# Properties predicted by machine learning for real and hypothetical materials

We ran ML-r2SCAN+rVV10 with HSE06 band edges on ZrSe3(101) on top of YOF(0001) and found that its valence band step from YOF to ZrSe3 is 2.4 eV.
We ran ML-r2SCAN on K2GeI6O18 (P2_1, no. 4) and found that its bulk modulus K is 31 GPa.
When FePdScS4 (Imma) is calculated with ML-r2SCAN (remark: without LO-TO splitting), the ω_max(Γ) is 373 cm^-1.
We ran ML-r2SCAN+rVV10 on PdSe2 monolayer on a Rh(100) electrode and found that its unrelaxed work of separation W_sep is 3.1 J/m^2.
When non-crystalline Ti0.7Ge0.24Nb0.06O2.03 is calculated with ML-r2SCAN (remark: a learned potential made the glass), the static dielectric constant is 21.
We ran ML-HSE06 on Er replacing Pd in Pt2PdMgO6 (Cmmm, no. 65) (remark: further charges may be stable; 4f levels left out) and found that its (+1/0) defect level above the top of the valence band is 1.7 eV.
We ran ML-r2SCAN on a (112) slab of CoCa (P4/mnc, no. 128) and found that its γ_surf is 0.7 J/m^2.
We ran ML-r2SCAN+U on V2NbO6 (P1, no. 1) and found that its bulk modulus K is 157 GPa.
When the SiO2(100) [I-42d]/tetragonal BaTiO3(100) interface is calculated with ML-r2SCAN+rVV10 (remark: this method failed a lab check), the W_sep is 2.0 J/m^2.
When Y3Si5 on a 4H-SiC(000-1) substrate is calculated with ML-r2SCAN with HSE06 band edges (remark: this method failed a lab check), the φ_Bn is 2.1 eV.
When a ThN(100) contact on Au2O3(110) is calculated with ML-r2SCAN+rVV10 with HSE06 band edges (remark: this method failed a lab check), the φ_Bn is 1.1 eV.
When SnAl2CdSb4 (I-4, no. 82) (temperature: 300) is calculated with ML-r2SCAN+rVV10, the isotopically pure average lattice thermal conductivity at 300 K (r2SCAN, BTE) is 11 W/mK.
We ran ML-r2SCANh on TiOS (P2_13, no. 198) (remark: without LO-TO splitting) and found that its ω_max(Γ) is 598 cm^-1.
We ran ML-r2SCAN+rVV10 on a (121) slab of SrC3 (Immm, no. 71) and found that its γ_surf is 0.7 J/m^2.
We ran ML-r2SCAN+rVV10 with HSE06 band edges on Sb replacing Se in Sr2Ge2Se5 (P2_1/c, no. 14) (remark: further charges may be stable) and found that its (0/-1) defect level above the top of the valence band is 1.2 eV.
When a CrB(111) contact on PbS(100) is calculated with ML-r2SCAN+rVV10 with HSE06 band edges (remark: this method failed a lab check), the φ_Bn is -0.2 eV.